## monoclinic Na₃Sc₂IrO₆ (C2/m, monoclinic), Zr_Sc center
ML-HSE06 results
remark: further charges may be stable
transition level above valence band (0/-1): 3.07 eV

## rhombohedral SmBiTe₃ (R3m, rhombohedral), V_Te center
ML-DD-RSH-CAM results
remark: further charges may be stable; 4f levels left out
transition level above valence band (0/-1): 1.00 eV

## triclinic IrAs₃S₉ (P1̄, triclinic), V_S center
ML-DD-RSH-CAM results
remark: further charges may be stable
transition level above valence band (0/-1): 2.01 eV

## tetragonal platinum diphosphide (P4₃2₁2, tetragonal), Al_P center
ML-HSE06 results
remark: further charges may be stable
transition level above valence band (0/-1): 0.28 eV

## hexagonal tin monocarbide (P6₃mc, hexagonal), Cl_C center
ML-r2SCAN with HSE06 band edges results
remark: further charges may be stable
transition level above valence band (0/-1): 1.44 eV

## monoclinic LiHo₃Ge₂O₈F₂ (C2/c, monoclinic), Al_Ge center
ML-r2SCAN with HSE06 band edges results
remark: further charges may be stable; 4f levels left out
transition level above valence band (0/-1): 1.37 eV

## CaAgSbTe3 (P21/m), Li on Ca's site
ML-HSE06 results
remark: further charges may be stable
transition level above valence band (0/-1): 0.00 eV

## orthorhombic dicalcium stannide, Pd_Ca center
ML-r2SCAN with HSE06 band edges results
remark: further charges may be stable
transition level above valence band (0/-1): 0.00 eV